Estimates, from a fitted model

# ML-estimated bulk modulus [GPa]; ML-estimated thermal expansion coefficient [10⁻⁶/K]; ML-estimated Debye temperature θ_D [kelvin]
Ni7Se8 = 95 15.3 290
CaIF = 24.4 25.1 210
La4S3O4 [Pbam, no. 55] = 88 12.2 320
Ba0.5Sr0.5Ti0.32Zr0.68O3 = 148 9.2 500
Li5Te6W = 14.7 24.2 130
TiSeO = 51 14.2 300
Mg0.9988Sr0.0012CO3 = 110 13.2 720
B0.43C0.57N0.67 [F-43m, no. 216] = 174 4.4 1100
Eu3S6Au = 65 13.0 220
Ti0.02Zr0.98O2 = 176 7.5 590
Sn7Mg3 = 41.8 18.7 200
Zr5Pt2 = 134 9.3 220
Bi0.4Sb0.6 = 38.1 12.3 160
Na2.91Li0.09GaH6 = 20.0 32.4 380
CaPdO3 [Pm-3m, no. 221] = 156 10.6 490
SB2 = 128 6.1 910
Cr0.95Ti0.05 = 190 7.5 600
Sr2.4Ba0.6MoTaO8.5 [R-3m, no. 166] = 93 11.0 370
CaZn2Se3 = 51 12.3 250
Ba2Si3 = 33.7 13.5 260
NiSiH12O6F6 = 28.3 24.6 420
Y2NiC4 = 140 9.2 500
Ti0.19V0.81 = 149 8.6 340
SrGe2Ni = 75 15.3 310